Machine-learning estimates, not calculations

A Fe–Hf defect pair (Fe_Ga–Hf_Ga) in gallium(III) nitride was studied in estimated HSE06 (remark: shallow levels aren't counted), where its transition level below conduction band (+1/0) equals 1.06 eV.
Within ML-estimated HSE06, a Cu–F defect pair (Cu_Ga–F_i) in monoclinic gallia (remark: shallow levels aren't counted) is found to have a transition level below conduction band (+1/0) of 3.61 eV.
A Ge–Cu defect pair (Ge_Si–Cu_i) in quartz (silicon dioxide) in P3221, No. 154 was studied in ML-estimated HSE06 (remark: shallow levels aren't counted), where its transition level below conduction band (+1/-1) equals 2.76 eV.
A Ga–Mn defect pair (Ga_Ge–Mn_i) in germanium was studied in surrogate HSE06 (remark: shallow levels aren't counted), where its transition level below conduction band (+1/0) equals 0.2 eV.
Within surrogate HSE06, a Ni–vacancy defect pair (Ni_Ga–V_P) in gallium(III) phosphide (remark: shallow levels aren't counted) is found to have a transition level below conduction band (-1/-2) of 0.63 eV.
A B–Re defect pair (B_Ga–Re_Zn) in IGZO in P2/m, No. 10 (an ordered alloy) was studied in estimated HSE06 (remark: shallow levels aren't counted), where its transition level below conduction band (+4/+3) equals 1.95 eV.
A B–Y defect pair (B_Hf–Y_Hf) in hafnium dioxide in Pca21, No. 29 was studied in ML-estimated HSE06 (remark: shallow levels aren't counted), where its transition level below conduction band (-2/-3) equals 0.46 eV.
Within ML-HSE06, an Y-vacancy complex (Y_C–V_C) in diamond (carbon) (remark: shallow levels aren't counted) is found to have a transition level below conduction band (0/-1) of 3.21 eV.
A Zn–Co defect pair (Zn_Sn–Co_i) in rutile stannic oxide was studied in ML-predicted HSE06 (remark: shallow levels aren't counted), where its transition level below conduction band (+1/0) equals 1.24 eV.
Within surrogate HSE06, a Si–Sr defect pair (Si_Al–Sr_Al) in rhombohedral lanthanum aluminum oxide in R-3c, No. 167 (remark: shallow levels aren't counted) is found to have a transition level below conduction band (+3/+2) of 5.23 eV.
Within ML-estimated HSE06, N on O's site next to Na on La's site in hexagonal La2O3 in P-3m1 (remark: shallow levels aren't counted) is found to have a transition level below conduction band (+2/+1) of 3.16 eV.
An In–N defect pair (In_Al–N_i) in aluminum nitride was studied in ML-predicted HSE06 (remark: shallow levels aren't counted), where its transition level below conduction band (+3/+2) equals 5.48 eV.
Within ML-HSE06, a B–Sn defect pair (B_N–Sn_B) in zinc-blende boron nitride (remark: shallow levels aren't counted) is found to have a transition level below conduction band (+3/+2) of 5.62 eV.
Within ML-estimated HSE06, a Mn–vacancy defect pair (Mn_B–V_As) in cubic boron arsenide (remark: shallow levels aren't counted) is found to have a transition level below conduction band (+1/0) of 1.43 eV.
A Pt–Zr defect pair (Pt_C–Zr_Si) in 3C-silicon carbide was studied in estimated HSE06 (remark: shallow levels aren't counted), where its transition level below conduction band (+2/+1) equals 1.51 eV.
Within ML-predicted HSE06, a S–C defect pair (S_Si–C_i) in zinc-blende Si0.5Ge0.5 in F-43m, No. 216 (an ordered alloy) (remark: shallow levels aren't counted) is found to have a transition level below conduction band (+1/0) of 1.09 eV.
Within ML-predicted HSE06, a Na–S defect pair (Na_Cu–S_O) in cuprite (dicopper oxide) (remark: shallow levels aren't counted) is found to have a transition level below conduction band (+2/+1) of 1.95 eV.
In on Si's site next to a vacancy of Si in beta-Si3N4 in P63/m was studied in ML-estimated HSE06 (remark: shallow levels aren't counted), where its transition level below conduction band (+1/0) equals 5.28 eV.
Within estimated HSE06, a Cl–Mn defect pair (Cl_O–Mn_i) in alpha-stannous oxide (remark: shallow levels aren't counted) is found to have a transition level below conduction band (+3/+2) of 0.53 eV.
Within estimated HSE06, a Ta–Ta defect pair (Ta_Zr–Ta_Zr) in monoclinic zirconium oxide in P21/c, No. 14 (remark: shallow levels aren't counted) is found to have a transition level below conduction band (0/-1) of 0.02 eV.
Within ML-HSE06, a Zn–H defect pair (Zn_Mo–H_i) in 2H-molybdenum(IV) sulfide in P63/mmc, No. 194 (remark: shallow levels aren't counted) is found to have a transition level below conduction band (-1/-2) of 0.37 eV.
Within ML-estimated HSE06, Ti on Si's site next to interstitial Si in diamond cubic Si in Fd-3m (remark: shallow levels aren't counted) is found to have a transition level below conduction band (+2/0) of 0.43 eV.
Within surrogate HSE06, Si on Al's site next to interstitial Cu in θ-Al2O3 in C2/m (remark: shallow levels aren't counted) is found to have a transition level below conduction band (+2/0) of 1.6 eV.
A C–vacancy defect pair (C_O–V_Si) in zirconium orthosilicate in I41/amd, No. 141 was studied in surrogate HSE06 (remark: shallow levels aren't counted), where its transition level below conduction band (+5/+4) equals 5.32 eV.
Within estimated HSE06, a N–Y defect pair (N_O–Y_Sr) in antiferrodistortive strontium titanium oxide (remark: shallow levels aren't counted) is found to have a transition level below conduction band (+5/+4) of 2.01 eV.